Surrogate-model predictions (not first-principles results):

barium calcium palladium oxide (BaCa2PdO5) (P6/mmm); ML-r2SCAN; shear modulus: 60 GPa
Ag2SnGeI3Br3 (P21/m); ML-r2SCAN; electronic permittivity by r2SCAN: 5.57
C8H10Br2MnN4Se2 (C2/c); ML-r2SCAN+rVV10; formation energy: -0.17 eV/atom
Cu5ZnP (P4/mmm), (001) surface; ML-RPBE; adsorption energy of H by RPBE: 0.01 eV
YTm3Fe5Ni7B4 (Cc); ML-r2SCAN; formation energy: -0.37 eV/atom
LaLuN2 (R-3m), (10-14) surface; an ML model of the study of adsorption in HSE06 (starting from r2SCAN's structures); adsorption energy of N by HSE06: 0.90 eV
In0.25Al0.25Ga0.5P–In0.1875Al0.0625Ga0.75As0.25P0.75 heterointerface, pseudomorphic on GaP(110); ML-HSE06 with spin–orbit coupling (remark: this method failed a lab check); electron barrier from the first layer into the second: 0.10 eV
magnesium titanium trioxide (MgTiO3) (R-3), point defect In(Ti); ML-HSE06 (remark: further charges may be stable); transition level above valence band (0/-1): 0.90 eV
Sb2SeS2 (R-3m); ML-rev-vdW-DF2; predicted band gap: 0.39 eV
R-3m LiRhO2 (0001)/P4/nmm TmOI (001) heterojunction; ML-r2SCAN+rVV10 with HSE06 band edges (remark: 4f levels left out); valence offset (film less substrate): 2.27 eV
β-Ga2O3 (001) covered by Ti3Rh5; ML-r2SCAN with HSE06 band edges (remark: this method failed a lab check); electron barrier: 0.19 eV
1L SnSe supported on Cu (110); ML-r2SCAN+rVV10 with HSE06 band edges (remark: this method failed a lab check); electron barrier: 0.56 eV
I4/mmm Ba2ZrO4 (001)/R-3m RbHoSe2 (0001) heterojunction, coincidence cell 2; ML-r2SCAN+rVV10 with HSE06 band edges (remark: 4f levels left out); valence offset (film less substrate): -2.59 eV
InAlAs2 (110) covered by TaNi3; ML-r2SCAN; interface energy: 1.05 J/m²
Y2Ge4O11 (C2/c), (10-1) face, from the bulk band edges; ML-HSE06; ionization potential: 8.87 eV
Nd4As2S3 (P-3m1); ML-r2SCAN+rVV10; hole mass: 0.71 m_e
strontium silver hafnium selenide (SrAg2HfSe4) (Ama2); ML-r2SCAN; bulk modulus: 34.8 GPa
lanthanum-antimony-sulfur glass (87 at.% La, 4 at.% Sb and 9 at.% S); ML-r2SCAN+rVV10 (remark: a learned potential made the glass); formation energy: -0.44 eV/atom
amorphous Si50Bi50 oxide; ML-r2SCAN (remark: a learned potential made the glass); static dielectric constant: 13.6
BiIn2Te2 (I41/amd); ML-HSE06; predicted band gap: 0.00 eV
monolayer MoSi2N4 on TiC(100); ML-r2SCAN+rVV10 with HSE06 band edges (remark: this method failed a lab check); electron barrier: 0.77 eV
Zn0.75Cd0.25Se0.25Te0.75/In0.375Al0.25Ga0.375As on In0.625Al0.375As(001); ML-HSE06 with spin–orbit coupling (remark: this method failed a lab check); electron barrier from the first layer into the second: -0.62 eV
Mg2TeS4 (Fdd2), point defect V(Mg); ML-r2SCAN with HSE06 band edges (remark: further charges may be stable); transition level above valence band (0/-1): 0.46 eV
radium scandium aluminum oxide (Ra7Sc6Al2O19) (P63/mmc); ML-HSE06; electronic permittivity: 3.78